Estimates for ideal, clean interfaces

compound; theory; remark; work of separation [J m-2]
orthorhombic Y₄C₅ (110)/orthorhombic Pt₃Ge₂ (100) interface; ML-predicted r²SCAN+rVV10; -; 2.94
cubic ZrRu (110)/rhombohedral KLaTe₂ (101̄4) interface; ML-predicted r²SCAN+rVV10; this method failed a lab check: work of separation; 1.45
Ba (110)/rock salt-structured NaCl (110) stack; ML-predicted r²SCAN+rVV10; this method failed a lab check: a work of adhesion's change between two substrates; 0.48
cubic LaH₂ (111)/trigonal BaMg₂As₂ (0001) interface; ML-predicted r²SCAN+rVV10; this method failed a lab check: work of separation; 0.99